Output of a DFT surrogate for real and hypothetical materials

Calcium on the silver site in Ag2HgSnTe3S (Cm, no. 8) (in the growth that favours it most) was studied in ML-r2SCAN+rVV10 with HSE06 band edges (remark: further charges may be stable), where its formation energy with Fermi level in mid gap equals 1.26 eV.
The (102) facet of MgZn3O4 (I-42m, no. 121) (from the bulk band edges) was studied in ML-HSE06, where its ionization potential equals 6.92 eV.
Within ML-r2SCAN, a film of YH2 on GaN(10-10) is found to have an interface energy of 0.49 J/m².
the interface between Mg3Ga and amorphous Al2O3 was studied in ML-r2SCAN (remark: a learned potential made the glass), where its unrelaxed work of separation equals 1.61 J/m².
Within ML-r2SCAN, La2TaNbC4 (P2/m, no. 10) is found to have a plasma frequency of 3.24 eV.
beta-Ba3Y(BO3)3 was studied in ML-r2SCAN, where its electronic permittivity equals 3.20.
Within ML-r2SCAN, SnGe (Pnma, no. 62) is found to have a shear modulus of 35.7 GPa.
Within ML-r2SCAN+rVV10 with HSE06 band edges, ReO3-type ScF3(110) on top of cubic La2O3(110) is found to have a valence offset (film less substrate) of -3.43 eV.
Within ML-r2SCAN+rVV10, Cu(111) bonded to Y-terminated YB2(11−21) (remark: this method failed a lab check) is found to have a work of separation of 2.49 J/m².
Within ML-r2SCAN+rVV10, a-Ga30As43Se19Zr8 (remark: a learned potential made the glass) is found to have a Young's modulus of 50.5 GPa.
Within ML-r2SCAN, La2ThSe5 (Pnma) is found to have a static dielectric constant of 20.3.
tetragonal Mo2N(001) on a monoclinic TiS3(10-1) substrate was studied in ML-r2SCAN+rVV10 with HSE06 band edges (remark: this method failed a lab check), where its electron barrier equals 0.41 eV.
P in Cu at 900 K was studied in ML-r2SCAN, where its free energy of segregation to grain boundaries equals -0.83 eV.
Within ML-r2SCAN, the (111) surface of LaYPtAg (F-43m) is found to have a surface energy of 0.96 J/m2.
Arsenic on the selenium site in CuInGeSe4 (I-4, no. 82) was studied in ML-DD-RSH-CAM (remark: further charges may be stable), where its transition level above valence band (0/-1) equals 1.32 eV.
Within ML-r2SCAN, Zr4N3 (C2/c, no. 15) is found to have a formation energy of -1.72 eV/atom.